Estimates, from a fitted model

Columns: ML-estimated lattice parameter c [Å]; ML-estimated volume per atom V₀ [Å³]; ML-estimated formation enthalpy [eV/atom]; ML-estimated melting point [K]; ML-estimated modulus of compression [GPa]
KSe₂Tm (No. 166) 23.49 28 -1.98 1700 41
Gd₂S₅Sr₃Te (No. 123) 16.75 27 -2.27 1900 54
SbScZr (No. 139) 14.26 23 -0.91 2200 90
AgK₃S₂ (No. 167) 14.10 31 -1.10 1000 21
Cu2Rh3S2 (R-3m) 9.32 14.5 -0.30 1300 140
Lu₀.₅₁Y₀.₄₉VO₄ (No. 141) 6.38 13.1 -3.16 2000 140
SrLaSiH (P3m1) 8.51 24 -0.68 1400 45
Ag₂MnS₄Sn (No. 121) 11.76 23 -0.52 1100 53